Ta2OAl (space group Fm-3m, No. 225), neutral vacant Ta site (Va_Ta), Ta-rich | ML-r²SCAN | defect formation enthalpy ΔH_f -0.45 eV
Ag (space group P63/mmc), dilute As solute | ML-r²SCAN | solution energy relative to the elemental solute 0.32 eV
S0.42Si0.25As0.19Ge0.14 glass | ML-r²SCAN (remark: a learned potential made the glass) | static relative permittivity 8.6
Mn3Sn2O8 (space group C2/m, No. 12) | ML-GGA-PBEsol | predicted E_g 0.00 eV
Be3Cr3Cu2O13 (space group C2), at 300 K | ML-r²SCAN | isotopically pure lattice thermal conductivity 3.6 W/m-K
Nb2NiSe6 homobilayer | ML-r2SCAN+rVV10 (remark: this method failed a lab check) | separation energy per unit area 0.347 J m⁻²
amorphous Hf61Si21Ga18 oxide | ML-r2SCAN+rVV10 (remark: a learned potential made the glass) | density ρ 7.21 g/cc
Cu2SnTe3 (010) on a LaSeF (10-12) substrate, lattice match 2 | ML-r2SCAN+rVV10 (remark: this method failed a lab check) | work of separation per unit area 0.56 J m⁻²
K3AsSe4 (space group Pnma, No. 62) | ML-r2SCAN+rVV10 | predicted E_g 1.62 eV
Y8SnGe5 (space group I-4) | ML-r²SCAN | K_0 68 GPa
Zr5Ge3 (10-10) on CaS (100) | ML-r2SCAN+rVV10 with HSE06 band edges (remark: this method failed a lab check) | n-type Schottky barrier height 0.26 eV
GaCdPS (space group R3m, No. 160) | ML-r²SCAN | electronic contribution to the dielectric constant 7.45
BeSn2 (space group I41/amd) | ML-r²SCAN | heat of formation 0.23 eV/atom
Ba3Cr3Li2 (space group Cmcm), (021) surface | ML-r²SCAN | surface energy 0.40 J m⁻²
In0.0625Al0.6875Ga0.25N/Al0.375Ga0.625N on GaN(0001) | ML-HSE06 + spin-orbit coupling (remark: this method failed a lab check) | conduction band offset of Al0.375Ga0.625N with respect to In0.0625Al0.6875Ga0.25N -0.18 eV
Al3PdCa (001) (space group I4mm, No. 107) | ML-RPBE | DFT-RPBE adsorption energy E_ads of N -1.15 eV